Predictions of a model fitted to DFT for real and hypothetical materials (not calculations)

We ran ML-r²SCAN on the (010) surface of Cd3AlPSe3 [Pmn21] and found that its specific surface energy is 0.35 J m-2.